Estimates for ideal, clean interfaces

At the estimated r²SCAN+rVV10 level, Ti2O(0001) [P-3m1] deposited on AlAs(110) [F-43m] (remark: this method failed a lab check: work of separation) shows a work of separation W_sep of 2.73 J/m^2.

According to estimated r²SCAN+rVV10, Nb6C5(021) [C2/m] deposited on Al(110) [Fm-3m] has a work of separation W_sep of 2.93 J/m^2.

At the estimated r²SCAN+rVV10 level, P4/mmm CoPt(001) on Pm-3m Ba3SnO(110) shows a work of separation W_sep of 1.3 J/m^2.

According to estimated r²SCAN+rVV10, Na(110) on top of GeO2(110) (rutile structure) (remark: this method failed a lab check: a work of adhesion's change between two substrates) has a work of separation W_sep of 1.54 J/m^2.

According to estimated r²SCAN+rVV10, Be(0001) [P63/mmc] deposited on NbP(001) [I41md] has a work of separation W_sep of 4.07 J/m^2.

At the estimated r²SCAN+rVV10 level, Pm-3m Pd3Sn(111) on Fm-3m Cu(111) shows a work of separation W_sep of 2.97 J/m^2.

According to estimated r²SCAN+rVV10, TaN(10-11) [P-62m] deposited on Lu(0001) [P63/mmc] has a work of separation W_sep of 3.83 J/m^2.

At the estimated r²SCAN+rVV10 level, Mo5Si3(100) [I4/mcm] deposited on PdCoO2(0001) [R-3m] shows a work of separation W_sep of 5.29 J/m^2.

According to estimated r²SCAN+rVV10, P63/mcm Hf5Si3(10-10) on Pna21 ZnSiN2(010) (remark: this method failed a lab check: work of separation) has a work of separation W_sep of 3.21 J/m^2.

At the estimated r²SCAN+rVV10 level, Bi2O2Te(112) [I4/mmm] deposited on PbClF(001) [P4/nmm] shows a work of separation W_sep of 0.28 J/m^2.

At the estimated r²SCAN+rVV10 level, Ta(110) [Im-3m] deposited on SrAg5(11-21) [P6/mmm] shows a work of separation W_sep of 2.7 J/m^2.

At the estimated r²SCAN+rVV10 level, HfO2(111) [Fm-3m] deposited on Rb2PbCl6(111) [Fm-3m] shows a work of separation W_sep of 0.37 J/m^2.

According to estimated r²SCAN+rVV10, W(111) [Im-3m] deposited on TiW(100) [Fd-3m] [bcc (100)] has a work of separation W_sep of 5.19 J/m^2.

According to estimated r²SCAN+rVV10, Nb2C(011) [Pnma] deposited on Ti(10-11) [P63/mmc] has a work of separation W_sep of 4.14 J/m^2.

According to estimated r²SCAN+rVV10, La(100) [Fm-3m] deposited on ScB2(0001) [P6/mmm] has a work of separation W_sep of 4.32 J/m^2.

At the estimated r²SCAN+rVV10 level, P6/mmm VB2(10-11) on P6422 TaSi2(0001) shows a work of separation W_sep of 3.67 J/m^2.

According to estimated r²SCAN+rVV10, TiRu(111) [Pm-3m] deposited on MgS(100) [Fm-3m] (remark: this method failed a lab check: work of separation) has a work of separation W_sep of 1.91 J/m^2.

At the estimated r²SCAN+rVV10 level, CaHI(001) [P4/nmm] deposited on InSb(100) [F-43m] shows a work of separation W_sep of 0.18 J/m^2.

At the estimated r²SCAN+rVV10 level, LaAlO3(11-20) [R-3c] deposited on Ba4Sb2O(001) [I4/mmm] shows a work of separation W_sep of 0.9 J/m^2.

According to estimated r²SCAN+rVV10, AgGaSe2(101) [I-42d] deposited on KTbS2(0001) [R-3m] has a work of separation W_sep of 0.28 J/m^2.

At the estimated r²SCAN+rVV10 level, NbSe2(0001) [P63/mmc] deposited on Ti2AlN(0001) [P63/mmc] shows a work of separation W_sep of 3.12 J/m^2.

At the estimated r²SCAN+rVV10 level, Ni3C(10-14) [R-3c] deposited on Li3Sb(110) [Fm-3m] (remark: this method failed a lab check: work of separation) shows a work of separation W_sep of 2.29 J/m^2.

According to estimated r²SCAN+rVV10, NiAl(110) on top of B-terminated W2B(001) (CuAl2 type) (remark: this method has passed no lab check, and failed one on pairs that react) has a work of separation W_sep of 3.57 J/m^2.

At the estimated r²SCAN+rVV10 level, MnIr(112) [P4/mmm] deposited on Mg2Si(111) [Fm-3m] (remark: this method failed a lab check: work of separation) shows a work of separation W_sep of 2.74 J/m^2.